Surrogate-model predictions

{"compound": "KCl (100)/BaWO4 (001) junction", "method": "surrogate r2SCAN+rVV10", "work of separation [J/m²]": 0.31}
{"compound": "Mo2N (001)/cubic PbTiO3 (110) junction", "method": "surrogate r2SCAN+rVV10", "remark": "this method failed a lab check: work of separation", "work of separation [J/m²]": 1.99}